Surrogate-model predictions

silicon, F on Si's site next to Sb on Si's site
functional: surrogate HSE06
binding energy of the pair in charge state +2: 0.72 eV

wurtzite AlN, Sc_Al substitutional defect and substitutional W on the Al site side by side
functional: ML-estimated HSE06
binding energy (positive if they attract) (Fermi level at the conduction band's bottom): 0.47 eV